Predictions of a model fitted to DFT for materials that may not exist.

non-crystalline W11.8Si11.1Pb9.8O67.3
functional: ML-r2SCAN+rVV10
remark: a learned potential made the glass
ρ: 5.71 g/cc

non-crystalline Si31.6Hf3.9O51.6N12.9
functional: ML-r2SCAN+rVV10
remark: a learned potential made the glass
ρ: 3.12 g/cc

non-crystalline Si26.9Sr10.3Ti4.1O31.1N27.6
functional: ML-r2SCAN+rVV10
remark: a learned potential made the glass
ρ: 3.39 g/cc

amorphous Hf73W27 oxide
functional: ML-r2SCAN+rVV10
remark: a learned potential made the glass
ρ: 8.09 g/cc

non-crystalline Hf25.5Zn7.3La3.6O63.6
functional: ML-r2SCAN+rVV10
remark: a learned potential made the glass
ρ: 8.59 g/cc

amorphous Fe83B9Zr8
functional: ML-r2SCAN meta-GGA
remark: a learned potential made the glass
ρ: 7.42 g/cc

amorphous Si56Na21N14Co9 oxide
functional: ML-r2SCAN+rVV10
remark: a learned potential made the glass
ρ: 2.64 g/cc

non-crystalline gallium-germanium-silicon-arsenic (14 at.% Ga, 7 at.% Ge, 61 at.% Si and 18 at.% As)
functional: ML-r2SCAN+rVV10
remark: a learned potential made the glass
ρ: 4.09 g/cc

non-crystalline tin-strontium-arsenic-sulfur (28 at.% Sn, 19 at.% Sr, 15 at.% As and 38 at.% S)
functional: ML-r2SCAN+rVV10
remark: a learned potential made the glass
ρ: 4.57 g/cc

amorphous Y79Hf10Si11 oxide
functional: ML-r2SCAN+rVV10
remark: a learned potential made the glass
ρ: 5.38 g/cc

non-crystalline La39.5Hf4.4O32N24.1
functional: ML-r2SCAN+rVV10
remark: a learned potential made the glass
ρ: 6.40 g/cc

non-crystalline Hf16.9Zr13.9Al3O66.2
functional: ML-r2SCAN+rVV10
remark: a learned potential made the glass
ρ: 7.39 g/cc